{"formula": "Bi3RhTa12O36 (bismuth rhodium tantalum oxide)", "sg": "No. 8", "case": "(010) surface plane", "xc": "ML-r²SCAN", "E_vac − E_VBM [eV]": 6.43}
{"formula": "VMnSn intermetallic", "sg": "No. 62", "xc": "ML-r²SCAN", "bulk elastic modulus [GPa]": 77}
{"formula": "Na4Zn3F10 (sodium zinc fluoride)", "sg": "No. 64", "xc": "ML-r²SCAN", "remark": "without LO-TO splitting", "highest phonon wavenumber at q = 0 (without LO–TO splitting) [cm⁻¹]": 515}
{"formula": "CrPd14Cu", "sg": "P4/mmm", "case": "(112) surface", "xc": "ML-RPBE", "RPBE adsorption energy of H [eV]": -0.44}
{"formula": "cubic potassium cesium antimonide", "case": "Sb-site Te", "xc": "ML-HSE06", "remark": "further charges may be stable", "transition level ε(+/0) measured from the VBM [eV]": 1.79}
{"formula": "a-C-Si-B-N (17 at.% Si, 17 at.% B and 5 at.% N, balance C, mass density 1.980 g cm⁻³)", "xc": "ML-r2SCAN+rVV10", "remark": "a learned potential made the glass", "E [GPa]": 163}
{"formula": "CrNiP2 (chromium nickel phosphide)", "sg": "No. 164", "case": "(10-10) surface plane", "xc": "ML-r²SCAN", "work function [eV]": 5.16}
{"formula": "BaCuF4", "sg": "I4/mcm", "case": "(111) surface, from the bulk band edges", "xc": "ML-HSE06", "E_vac − E_VBM [eV]": 8.13}
{"formula": "Rb2MnSiS4", "sg": "Fddd", "xc": "ML-HSE06", "estimated electronic band gap [eV]": 3.73}
{"formula": "La0.7Si0.3O1.65/SiGe3", "xc": "ML-r2SCAN with hybrid band edges", "remark": "a learned potential made the glass; this method failed a lab check", "ΔE_c (barrier for electrons) [eV]": 2.95}
{"formula": "amorphous Sn66Co25As9 oxide", "xc": "ML-r2SCAN+rVV10", "remark": "a learned potential made the glass", "E [GPa]": 118}
{"formula": "tetragonal potassium tetrahydroborate", "case": "K-site Sm", "xc": "ML-HSE06", "remark": "further charges may be stable; 4f levels left out", "transition level ε(+/0) measured from the VBM [eV]": 6.17}
{"formula": "Li (110)/AlF3 (01−12) interface", "xc": "ML-r2SCAN+rVV10", "remark": "this method failed a lab check", "work of separation (WoS) [J/m²]": 1.02}
{"formula": "Ti2AlCo intermetallic", "sg": "No. 63", "case": "(010) surface plane", "xc": "ML-r²SCAN", "DFT-r2SCAN adsorption energy of atomic fluorine [eV]": -2.22}
{"formula": "Pb2Nb2O5 (lead niobium oxide)", "sg": "No. 12", "xc": "ML-r2SCAN+rVV10", "ΔH_f [eV per atom]": -2.15}
{"formula": "Pm-3m LaZn(110) on F-43m BeTe(110)", "xc": "ML-r2SCAN+rVV10 with HSE06 band edges", "remark": "this method failed a lab check", "electron Schottky barrier [eV]": 1.01}
{"formula": "Ca4Ga2Se (calcium gallium selenide)", "sg": "No. 141", "case": "Ca–Ga antisite pair, charge: 0", "xc": "ML-r²SCAN", "energy required to interchange two atoms on nearby lattice sites [eV]": 2.71}
{"formula": "Zn3ScGaO6 (zinc scandium gallium oxide)", "sg": "No. 160", "case": "300 K", "xc": "ML-r²SCAN", "lattice contribution to thermal conductivity in the isotopically pure limit [W/m·K]": 21.7}
{"formula": "TiNi2O4 (titanium nickel oxide)", "sg": "No. 227", "case": "(100) surface plane", "xc": "ML-r2SCAN+U", "E_vac − E_VBM [eV]": 6.80}
{"formula": "NaHf2N3 (sodium hafnium nitride)", "sg": "No. 139", "case": "Na-site Gd", "xc": "ML-DD-RSH-CAM", "remark": "further charges may be stable; 4f levels left out", "transition level ε(0/-) measured from the VBM [eV]": 3.05}
{"formula": "CuPS3", "sg": "No. 136", "case": "(311) surface plane", "xc": "ML-PBEsol", "surface energy [J/m²]": 0.18}
{"formula": "a-P0.79In0.16La0.05O2.29", "xc": "ML-r2SCAN with HSE06's shift", "remark": "a learned potential made the glass; this method failed a lab check", "estimated Tauc gap [eV]": 6.10}
{"formula": "Ca5In4Pd5 intermetallic", "sg": "No. 189", "xc": "ML-r2SCAN+rVV10", "rigidity modulus [GPa]": 22.6}
{"formula": "Ba3Y2O6 (barium yttrium oxide)", "sg": "No. 139", "case": "O-site Cl", "xc": "ML-HSE06", "remark": "further charges may be stable", "transition level ε(+/0) measured from the VBM [eV]": 3.49}